ML estimates for real and hypothetical materials (not simulated directly).

[ML-HSE06 + spin-orbit coupling] GaAs0.375Sb0.625/In0.3125Al0.6875As0.4375Sb0.5625 on GaAs(001) (remark: this method failed a lab check): valence band offset ΔEv (positive if lower in In0.3125Al0.6875As0.4375Sb0.5625) = 0.3 eV
[ML-r2SCAN+rVV10] I41/amd Sn(110) on top of P63/mmc Ti3AlC2(0001) (remark: this method failed a lab check): interface separation energy = 3.3 J/m²
[an ML model of the study of adsorption in HSE06+D4 (starting from r2SCAN's structures)] Ba2VO4(112) slab (No. 139): HSE06-D4 adsorption energy of OH = -1.1 eV
[ML-DFT-HSE06] CuMgHgAlTe4 (No. 147), substitutional gold on the mercury site (AuHg) (remark: further charges may be stable): (+1/0) charge transition level above the VBM = 0.0 eV
[ML-r2SCAN+U] CoMnSb2O6 (P63), at 300 K: lattice thermal conductivity without isotope scattering = 2.6 W/(m·K)
[ML-r2SCAN with HSE06 band edges] InAlAs2(001) covered by ZrCu5 (remark: this method failed a lab check): Schottky barrier height for electrons = 0.4 eV
[ML-r2SCAN+rVV10 with HSE06 band edges] P63/mmc Mg(0001)/R-3m Al4C3(0001) (remark: this method failed a lab check): Schottky barrier height for electrons = 0.7 eV
[ML-DFT-r2SCAN] Ba3TiSe5 (Amm2): low-frequency dielectric constant = 18
[ML-DFT-r2SCAN] AgBe2InS4 (No. 121), single In ↔ Be site swap, charge: 0: swap energy ΔE_swap for two nearby atoms = 0.2 eV
[ML-DFT-HSE06] Sr7Cr(VO3)6 (No. 148): estimated energy band gap = 1.7 eV
[ML-r2SCAN+rVV10] RbMn(SCN)3·3H2O (No. 147) (remark: without LO-TO splitting): highest optical phonon frequency at Γ = 3690 1/cm
[ML-DFT-r2SCAN] Mg3SeS2(010) slab (No. 71), from the bulk band edges: VBM depth below vacuum = 5.3 eV